Ag$_{2}$LaFeH$_{8}$ (P$\bar{3}$) was studied in ML-DFT (r2SCAN), where its electron effective mass equals 4 electron masses.
Within ML-hybrid DFT (HSE06), C$_{3}$H$_{15}$Mo$_{3}$N$_{3}$S$_{4}$(101) surface (P$\bar{1}$) (from the bulk band edges) is found to have an ionization energy of 4.9 eV.
Within ML-DFT (r2SCAN), Ni$_{6}$Ge$_{2}$Te (P$\bar{6}$2m) is found to have a shear modulus of 45 GPa.
Mg$_{3}$CoAl$_{2}$O$_{8}$(201) surface (C2/m) was studied in ML-r²SCAN+U, where its ionization energy equals 6.0 eV.